Neural-network predictions for real and hypothetical materials (not calculations).

Within ML-DFT-HSE06, Nd2Th2O7 (space group Fd-3m, #227) (remark: 4f levels left out) is found to have a predicted energy band gap of 4.92 eV.

Within ML-DFT-HSE06, Ca2Al4AgAu4 (space group P2_1/m, #11) is found to have a predicted energy band gap of 0.00 eV.

RbPbGd2Sc3O5Cl6 (space group Cm, #8) was studied in ML-DFT-HSE06, where its predicted energy band gap equals 1.80 eV.

Within ML-DFT-HSE06, Pa2TeO8 (space group C2/m, #12) is found to have a predicted energy band gap of 3.88 eV.